Task: estimate the ML-DFT-r2SCAN result for orthorhombic Y5Ge4 (Cmce, No. 64).
Answer: phonon-limited resistivity at 300 K 100 μΩ cm

Q: What does ML-r²SCAN+rVV10 give for non-crystalline silicon tantalum aluminum oxynitride (Si0.4Ta0.31Al0.29O1.364N0.431) (remark: a learned potential made the glass)?
A: The density is 4.9 g/cm³.

Task: estimate the ML-DFT-r2SCAN result for tetragonal Zn4MnSe5 (I-4m2, No. 119).
Answer: predicted band gap 1.8 eV

Q: What does ML-HSE06 + spin-orbit coupling give for the junction between Cd0.25Mg0.75S0.4375Se0.5625 and HgMgSe (25% Hg), strained to Hg0.25Mg0.75Se (001) (remark: this method failed a lab check)?
A: The hole barrier from the first layer into the second is -0.4 eV.

Task: estimate the ML-r²SCAN+U result for triclinic CaTi2(P2O7)2 (P-1, No. 2) (temp. 300 K).
Answer: isotopically pure lattice thermal conductivity 2.2 W/(m K)

Q: What does ML-DFT-r2SCAN give for the orthorhombic MgBeHfO4 (011) surface (Pnma, No. 62)?
A: The surface energy is 1.4 J/m2.

Task: estimate the ML-r²SCAN+rVV10 result for monoclinic Ca8YSc3PoTe16Se3 (P2/m, No. 10).
Answer: plasma frequency 3.2 eV

Task: estimate the ML-r²SCAN+rVV10 result for orthorhombic Ta7S12 (Pnnm, No. 58).
Answer: shear modulus 56 GPa

Task: estimate the ML-DFT-r2SCAN result for tetragonal Sr3Cu2O4F2 (I4/mmm, No. 139) (remark: without LO-TO splitting).
Answer: highest zone-center phonon frequency 563 cm-1

Task: estimate the ML-r²SCAN+rVV10 result for the (010) surface of Al2TlInCo2Se8 (Aea2).
Answer: surface energy 0.4 J/m2

Task: estimate the ML-DFT-HSE06 result for triclinic Ba4Sn11IrO16 (P1, No. 1).
Answer: static dielectric constant 16

Task: estimate the ML-DFT-r2SCAN result for tetragonal TiNbMnRu (P4mm, No. 99).
Answer: predicted band gap 0.0 eV